Estimated by a model fitted to DFT

{"compound": "cubic V3Sb(110) on a cubic Sc2O3(110) substrate", "method": "ML-predicted r2SCAN+rVV10", "remark": "this method failed a lab check: work of separation", "work of separation W_sep [J/m²]": 2.51}
{"compound": "orthorhombic Cu2GeTe3(101) on a hexagonal Ru7B3(0001) substrate", "method": "ML-predicted r2SCAN+rVV10", "work of separation W_sep [J/m²]": 3.11}
{"compound": "pyrite-type PdAs2(100) on a Cu3Au-type VIr3(100) substrate", "method": "ML-predicted r2SCAN+rVV10", "work of separation W_sep [J/m²]": 3.64}
{"compound": "cubic Ta3Al2C(100) on a cubic MgTe2(100) substrate", "method": "ML-predicted r2SCAN+rVV10", "remark": "this method failed a lab check: work of separation", "work of separation W_sep [J/m²]": 2.11}
{"compound": "tetragonal MoSi2(101) on a rhombohedral RbHoSe2(10-14) substrate", "method": "ML-predicted r2SCAN+rVV10", "remark": "this method failed a lab check: work of separation", "work of separation W_sep [J/m²]": 0.91}
{"compound": "cubic HfW2(111) on a cubic Ar(111) substrate", "method": "ML-predicted r2SCAN+rVV10", "remark": "this method failed a lab check: work of separation", "work of separation W_sep [J/m²]": 0.24}
{"compound": "Pm-3m PdCu3(111) on R-3m TlSbTe2(0001)", "method": "ML-predicted r2SCAN+rVV10", "remark": "this method failed a lab check: work of separation", "work of separation W_sep [J/m²]": 0.86}
{"compound": "cubic ZrC(100) on an apatite Ca5P3O12F(11-20) substrate", "method": "ML-predicted r2SCAN+rVV10", "remark": "this method failed a lab check: work of separation", "work of separation W_sep [J/m²]": 1.02}
{"compound": "Fm-3m PtSn2(111) on I4/mcm Ir3Si(110)", "method": "ML-predicted r2SCAN+rVV10", "work of separation W_sep [J/m²]": 3.07}
{"compound": "tetragonal Nb5Se4(110) on an orthorhombic ScGe(010) substrate", "method": "ML-predicted r2SCAN+rVV10", "work of separation W_sep [J/m²]": 1.3}
{"compound": "R-3m NiBr2(0001) on P42/nmc HfO2(100)", "method": "ML-predicted r2SCAN+rVV10", "work of separation W_sep [J/m²]": 0.39}
{"compound": "rutile-type IrO2(101) on a hexagonal Ta2AlC(0001) substrate", "method": "ML-predicted r2SCAN+rVV10", "work of separation W_sep [J/m²]": 5.86}
{"compound": "Imm2 Cu2SnTe3(101) on P-3m1 CaMg2N2(0001)", "method": "ML-predicted r2SCAN+rVV10", "remark": "this method failed a lab check: work of separation", "work of separation W_sep [J/m²]": 0.67}
{"compound": "tetragonal Ta2Ni(101) on a rhombohedral RbTbS2(10-14) substrate", "method": "ML-predicted r2SCAN+rVV10", "remark": "this method failed a lab check: work of separation", "work of separation W_sep [J/m²]": 1.81}
{"compound": "tetragonal Mo3B2(100) on a sodalite-type Ca4Al6O13(100) substrate", "method": "ML-predicted r2SCAN+rVV10", "remark": "this method failed a lab check: work of separation", "work of separation W_sep [J/m²]": 1.6}
{"compound": "hexagonal NbB2(10-11) on a hexagonal AgCoO2(10-10) substrate", "method": "ML-predicted r2SCAN+rVV10", "remark": "this method failed a lab check: work of separation", "work of separation W_sep [J/m²]": 1.43}